Output of a DFT surrogate for real and hypothetical materials

ZnWO₄(010)/Ba₂NCl(0001) (R3̄m) junction / ML-r2SCAN+rVV10 with HSE06 band edges / conduction band offset of the film with respect to the substrate -0.88 eV
FeSc2Se4 (Fd-3m) / ML-r2SCAN+U and PBEsol+U / total infrared intensity 3243 km/mol
In₀.₂₅Al₀.₇₅As₀.₄₃₇₅P₀.₅₆₂₅/In₀.₀₆₂₅Al₀.₉₃₇₅As₀.₆₈₇₅P₀.₃₁₂₅, coherently strained to (001)-oriented GaP / ML-HSE06 + SOC / estimated bandgap of the first layer 1.69 eV
AgCd₂GaTe₂S₂ (Cm), for T = 300 K / ML-r2SCAN+rVV10 / Wigner coherence term as a percentage of total κL 8.6
RbPuO₃ (Pnma), for T = 300 K / ML-r2SCAN+U / lattice thermal conductivity along [001] 2.76 W/(m K)
YAgSeS (Pca21) / ML-r²SCAN / energy-harvesting figure of merit FOM_max 0.76 GPa
Sr₃ZnHf₄O₁₂ (Pm) / ML-r²SCAN / elastic constant C66 92.6 GPa
Er2Zn (P63/mmc) / ML-r²SCAN / figure of merit ρ0λ 28.9 ×10⁻¹⁶ Ω m²